These calculated values have been blurred a little, so none is exact.

For a system consisting of an AlxGa1−xAs (x = 0.5625)/AlAs heterostructure on a (001) GaAs substrate, the approximate HSE06+SOC hole barrier from the first layer into the second is about 0.4 eV.
As for a BaxSr1−xTiO3 (x = 0.5)/KxAg1−xNbO3 (x = 0.5) heterostructure on a (001) SrTiO3 substrate (remark: this method failed a lab check: barrier for electrons), the electron barrier from the first layer into the second with approximate dielectric-dependent hybrid+SOC comes out at -0.5 eV.
The entry for beryllium incorporated on the indium sublattice complexed with beryllium incorporated on the indium sublattice in ZB InP (remark: the host may rearrange around Be_In–Be_In(0)) records the approximate hybrid DFT (HSE06) binding energy (positive if they attract) (Be_In(-1) + Be_In(-1) + 2 h⁺ → Be_In–Be_In(0)) as 1.01 eV.
For As in place of Ge or Si at the interface of Si0.5Ge0.5 on Si(001) (1.69×10¹⁴ per cm²) (remark: the alloy is an ordered stand-in), the energy relative to the main interface site (in place of Ge, in the interior of Si0.5Ge0.5) expected from approximate DFT (r2SCAN) is 0.09 eV.
Estimated binding energy (positive if they attract) (N_O(+5) + H_i(+1) → N_O–H_i(+6)) for N on O's site next to interstitial H in bixbyite In2O3 (Ia-3) (remark: N_O–H_i(+6) is lower with its parts further apart; N_O–H_i(+6) may not be converged; the host may rearrange around N_O–H_i(+6); N_O(+5) may not be converged) (approximate hybrid DFT (HSE06)): -1.35 eV.
Turning to an Al0.125Ga0.875As0.625P0.375/AlxGa1−xAs (x = 0.75) heterostructure on a (001) GaAs substrate, the approximate HSE06+SOC electron barrier from the first layer into the second amounts to -0.06 eV.
The approximate r²SCAN (VASP, relaxed) functional places the segregation energy from the bulk for the selenium dopant occupying silicon site 6 (surrounded by 2 Ti, 2 Ge and 1 Si) in the film of an a-Ti0.50(Si,Ge)0.50-on-Si0.5Ge0.5 contact (wide sample 6) at -3.0 eV.
If approximate hybrid DFT (HSE06) is used for the Al0.25Ga0.75As/GaAs(001) heterostructure with an interfacial As atom replaced by N (1.56×10¹⁴ cm⁻²), the resulting energy relative to the main interface site (in place of As, in the first atomic layer of Al0.25Ga0.75As) is 0.00 eV.
The table lists the approximate hybrid DFT (HSE06) binding energy (positive if they attract) (between neutral defects) for Ge on Si's site next to interstitial F in diamond cubic Si (Fd-3m) as 0.36 eV.
The value we adopt for the approximate DFT (r2SCAN) transition level above valence band (+1/0) of a missing carbon atom complexed with sulfur incorporated on the carbon sublattice in 4H-SiC is about 1.3 eV.
The approximate hybrid DFT (HSE06) number for the metastable transition level below conduction band (-2/-3) of magnesium incorporated on the hafnium sublattice complexed with carbon incorporated on the oxygen sublattice in HfZrO4 (Pc, ordered alloy phase) is 2.15 eV.
Using approximate r²SCAN+rVV10 with HSE06 band edges, we find that the electron barrier from the lower sheet into the upper for a vertical BiOCl/ZrNCl heterostructure of monolayers is about -0.41 eV.
In this work, the binding energy (positive if they attract) (between neutral defects) for B on C's site next to Ga on Si's site in 4H-SiC (P63mc) at the approximate hybrid DFT (HSE06) level is about 1.19 eV.
